1. InGaP (18.75% In)/AlGaAs (81.25% Al) interface on a (001) Al₀.₆₈₇₅Ga₀.₃₁₂₅As substrate: ML-HSE06 + SOC (remark: this method failed a lab check) band offset CBM(Al₀.₈₁₂₅Ga₀.₁₈₇₅As) − CBM(In₀.₁₈₇₅Ga₀.₈₁₂₅P) 0.0 eV
2. In₀.₁₈₇₅Ga₀.₈₁₂₅As₀.₂₅Sb₀.₇₅/GaAsSb (56.25% Sb) interface on a (001) GaSb substrate: ML-HSE06 + SOC (remark: this method failed a lab check) band offset CBM(GaAs₀.₄₃₇₅Sb₀.₅₆₂₅) − CBM(In₀.₁₈₇₅Ga₀.₈₁₂₅As₀.₂₅Sb₀.₇₅) -0.1 eV
3. Si0.8125Ge0.1875/Cd0.0625Mg0.9375S on GaAs(110): ML-HSE06 + SOC (remark: this method failed a lab check) band offset CBM(Cd₀.₀₆₂₅Mg₀.₉₃₇₅S) − CBM(Si₀.₈₁₂₅Ge₀.₁₈₇₅) 0.6 eV
4. In₀.₄₃₇₅Al₀.₀₆₂₅Ga₀.₅As/InGaAs (81.25% In) interface on a (001) InP substrate: ML-HSE06 + SOC (remark: this method failed a lab check) band offset CBM(In₀.₈₁₂₅Ga₀.₁₈₇₅As) − CBM(In₀.₄₃₇₅Al₀.₀₆₂₅Ga₀.₅As) -0.2 eV
5. In₀.₁₂₅Al₀.₃₇₅Ga₀.₅As₀.₁₈₇₅Sb₀.₈₁₂₅/In₀.₁₈₇₅Al₀.₈₁₂₅As₀.₁₂₅Sb₀.₈₇₅ interface on a (110) In₀.₁₂₅Al₀.₈₇₅Sb substrate: ML-HSE06 + SOC (remark: this method failed a lab check) band offset CBM(In₀.₁₈₇₅Al₀.₈₁₂₅As₀.₁₂₅Sb₀.₈₇₅) − CBM(In₀.₁₂₅Al₀.₃₇₅Ga₀.₅As₀.₁₈₇₅Sb₀.₈₁₂₅) 0.6 eV
6. In₀.₆₈₇₅Al₀.₃₁₂₅As₀.₇₅Sb₀.₂₅/In₀.₂₅Al₀.₇₅As₀.₃₁₂₅Sb₀.₆₈₇₅ interface on a (110) Al₀.₃₇₅Ga₀.₆₂₅Sb substrate: ML-HSE06 + SOC (remark: this method failed a lab check) band offset CBM(In₀.₂₅Al₀.₇₅As₀.₃₁₂₅Sb₀.₆₈₇₅) − CBM(In₀.₆₈₇₅Al₀.₃₁₂₅As₀.₇₅Sb₀.₂₅) 0.9 eV
7. In0.625Ga0.375As0.8125P0.1875/GaSb on GaAs(001): ML-HSE06 + SOC (remark: this method failed a lab check) band offset CBM(GaSb) − CBM(In₀.₆₂₅Ga₀.₃₇₅As₀.₈₁₂₅P₀.₁₈₇₅) 0.5 eV
8. AlAsSb (6.25% Sb)/InAlAs (12.5% In) interface on a (110) InAs substrate: ML-HSE06 + SOC (remark: this method failed a lab check) band offset CBM(In₀.₁₂₅Al₀.₈₇₅As) − CBM(AlAs₀.₉₃₇₅Sb₀.₀₆₂₅) 0.0 eV
9. In₀.₄₃₇₅Ga₀.₅₆₂₅As₀.₃₇₅Sb₀.₆₂₅/In₀.₀₆₂₅Al₀.₉₃₇₅As₀.₉₃₇₅Sb₀.₀₆₂₅ interface on a (001) In₀.₃₇₅Ga₀.₆₂₅As substrate: ML-HSE06 + SOC (remark: this method failed a lab check) band offset CBM(In₀.₀₆₂₅Al₀.₉₃₇₅As₀.₉₃₇₅Sb₀.₀₆₂₅) − CBM(In₀.₄₃₇₅Ga₀.₅₆₂₅As₀.₃₇₅Sb₀.₆₂₅) 0.2 eV
10. CdMgS (31.25% Cd)/GaPSb (68.75% Sb) interface on a (001) Si₀.₉₃₇₅Sn₀.₀₆₂₅ substrate: ML-HSE06 + SOC (remark: this method failed a lab check) band offset CBM(GaP₀.₃₁₂₅Sb₀.₆₈₇₅) − CBM(Cd₀.₃₁₂₅Mg₀.₆₈₇₅S) 0.1 eV
11. InAs/In₀.₆₂₅Al₀.₃₁₂₅Ga₀.₀₆₂₅As₀.₇₅P₀.₂₅ interface on a (001) InP substrate: ML-HSE06 + SOC (remark: this method failed a lab check) band offset CBM(In₀.₆₂₅Al₀.₃₁₂₅Ga₀.₀₆₂₅As₀.₇₅P₀.₂₅) − CBM(InAs) 0.6 eV
12. GaAsSb (12.5% Sb)/In₀.₃₇₅Ga₀.₆₂₅As₀.₂₅P₀.₇₅ interface on a (001) ZnSe substrate: ML-HSE06 + SOC (remark: this method failed a lab check) band offset CBM(In₀.₃₇₅Ga₀.₆₂₅As₀.₂₅P₀.₇₅) − CBM(GaAs₀.₈₇₅Sb₀.₁₂₅) 0.1 eV